Crystal & Space group & System & Method & IP [eV] \\
\hline
rhombohedral Mg$_{4}$ZnTe$_{5}$ & R3m, rhombohedral & (11$\bar{2}$0) surface plane & ML-r2SCAN meta-GGA & 5.90 \\
BaTeO4 & I41/amd & (001) surface & ML-r2SCAN meta-GGA & 6.86 \\
tetragonal bismuth(III) oxyiodide (BiOI) & P4/nmm, tetragonal & (100) surface plane & ML-r2SCAN meta-GGA & 6.07 \\
NaSbTe3O12·H2O & P1 & (100) surface & ML-r2SCAN meta-GGA & 7.73 \\